Learned estimates of DFT results for materials that may not exist:

According to ML-r2SCAN+rVV10 and r2SCAN, BeZn3CdTe5 (P-3) has a highest polar longitudinal frequency of 446 cm-1. At the ML-r2SCAN+rVV10 level, Mo(110) on MgCO3(10−14) (calcite structure) (remark: this method failed a lab check) shows a work of adhesion (at most twice the metal's surface energy) of 0.78 J/m². At the ML-r2SCAN+U+rVV10 level, MnPb2I6 (P-31m) shows a magnetisation of 0.004 T. According to ML-DFT (r2SCAN), Ca2SiSe4 (#15) has a highest longitudinal phonon frequency at gamma of 455 cm-1.